Estimated by a model fitted to DFT

| crystal | system | method | binding energy for Ag_Ga^{0} + B_Ga^{0} ⇌ (Ag_Ga–B_Ga)^{0} (positive = bound) [eV] |
|---|---|---|---|
| cubic GaAs | boron-for-gallium substitution next to a silver-for-gallium substitution | ML-HSE06 | 0.16 |